Surrogate-model predictions for possibly hypothetical materials:

Al1 Bi1 Ca1 Pt2 Sr1 Zn2 (P4/nmm, no. 129)
functional: ML-DFT-r2SCAN
spectral width of the indefinite-permittivity range: 0.051 eV

Au3CoAg2 intermetallic (P21/m, no. 11)
functional: ML-DFT-r2SCAN
spectral width of the indefinite-permittivity range: 0.000 eV

Y4MgAg3 (Pmmm)
functional: ML-DFT-r2SCAN
spectral width of the indefinite-permittivity range: 0.000 eV

ordered Hf0.5Ti1.5Mn (P4/mmm, no. 123)
functional: ML-DFT-r2SCAN
spectral width of the indefinite-permittivity range: 0.000 eV

Al4 Ir2 Mo3 Nb1 Pd2 (Pc, no. 7)
functional: ML-DFT-r2SCAN
spectral width of the indefinite-permittivity range: 0.000 eV

Hf4InCu4Ag3 intermetallic (P4/nmm, no. 129)
functional: ML-DFT-r2SCAN
spectral width of the indefinite-permittivity range: 0.000 eV

CaSrCuGeSi2 (Fmmm)
functional: ML-DFT-r2SCAN
spectral width of the indefinite-permittivity range: 0.000 eV

ordered Mg0.5Zn1.5Rh (P6/mmm, no. 191)
functional: ML-DFT-r2SCAN
spectral width of the indefinite-permittivity range: 0.000 eV

Sr5GaIn6 intermetallic (Immm, no. 71)
functional: ML-DFT-r2SCAN
spectral width of the indefinite-permittivity range: 0.000 eV

Hf2Ni2Cu intermetallic (Immm, no. 71)
functional: ML-DFT-r2SCAN
spectral width of the indefinite-permittivity range: 0.000 eV

Ca3Pd4Bi2Ga2 (P-3m1)
functional: ML-r2SCAN+rVV10
spectral width of the indefinite-permittivity range: 0.001 eV

Ca2GeBiPt (Pmma)
functional: ML-r2SCAN+rVV10
spectral width of the indefinite-permittivity range: 0.251 eV

YbSc3Zr2N6 (C2/m)
functional: ML-DFT-r2SCAN
spectral width of the indefinite-permittivity range: 0.000 eV

potassium protactinium tungsten oxide (K2PaW3O12) (R-3m, no. 166)
functional: ML-DFT-r2SCAN
spectral width of the indefinite-permittivity range: 0.007 eV

cesium platinum arsenide (CsPt10As3) (Amm2, no. 38)
functional: ML-DFT-r2SCAN
spectral width of the indefinite-permittivity range: 0.000 eV

Co2RhGa3 (P4/mmm)
functional: ML-DFT-r2SCAN
spectral width of the indefinite-permittivity range: 0.000 eV

FIn6Ni6 (Immm)
functional: ML-DFT-r2SCAN
spectral width of the indefinite-permittivity range: 0.000 eV

Ga5 Ge2 Pt1 (I4/mmm, no. 139)
functional: ML-DFT-r2SCAN
spectral width of the indefinite-permittivity range: 0.000 eV

strontium calcium arsenide (Sr2CaAs6) (P6/mmm, no. 191)
functional: ML-DFT-r2SCAN
spectral width of the indefinite-permittivity range: 0.027 eV

Fe2Ga9Pt intermetallic (P4/mmm, no. 123)
functional: ML-DFT-r2SCAN
spectral width of the indefinite-permittivity range: 0.000 eV

Sr3Gd2InO9 (P-6)
functional: ML-DFT-r2SCAN
spectral width of the indefinite-permittivity range: 0.112 eV

As2 Bi1 In6 S3 (C2/m, no. 12)
functional: ML-DFT-r2SCAN
spectral width of the indefinite-permittivity range: 0.000 eV

BaSrAg2As2 (Pmm2)
functional: ML-DFT-r2SCAN
spectral width of the indefinite-permittivity range: 0.000 eV

Zr3Al10Cu3Pd3 intermetallic (P-62m, no. 189)
functional: ML-DFT-r2SCAN
spectral width of the indefinite-permittivity range: 0.000 eV